Estimates, from a fitted model

# ML-estimated thermal conductivity k [W/m·K]; ML-estimated bulk modulus K [GPa]
Sm2Ge3N4O3: 6.2 130
FeNb0.44SbZr0.56 (space group #216): 6.1 130
As1 B2 Cu2 F18 H3: 1.53 17.6
Pt1 Se8 Sn3: 2.49 37.6
Mn1 O1 P1: 6.4 97
K3AgTe2: 1.09 16.3
H2 O4 Sr1 Zn2: 2.15 66
SrCo0.6Fe0.4O2.5: 3.29 117
Ca3.54Sm0.46Sb3 (space group #220): 0.98 44.4
Dy2Pt2O7: 5.9 217
SmRh0.95Ir0.05Ge: 7.5 115
Br3 Hg1 K1: 0.360 17.2
Bi0.95Pt0.05: 5.8 43.3
F6 Se1 (space group #62): 1.41 7.1
Ar1 Ru2 Sb4: 2.47 104
Ga1 Si1 Te3: 1.06 32.9
La1 O6 Sc3: 4.21 170
Ba3Sm3In5P10: 1.79 56
Ge0.75Sn0.25 (space group Fd-3m): 8.8 67
Nb1.8Si2.2 (space group Pm-3n): 17.7 192
As3 B1 Ba3: 1.20 30.1
B2 C4 Cl8 Zn9: 1.78 35.9
Rb2SiAs2: 1.35 19.9
As1 Rb1 S2: 1.19 14.4
In2 Se4 Sr1: 1.06 32.5
Au1 Ho1 Pt1: 32.0 132
Sb2 Sn1 Te1 (space group #204): 5.5 38.9
NaIn0.96Er0.04O2: 5.3 102
Ti1.007S1.98Te0.02: 4.76 45.1
BeAl1.98Cr0.02O4: 28.6 243
Gd1 K9 S6: 1.47 25.0
Cd4 Er2 Ir3 Ru9 Sb24: 1.50 114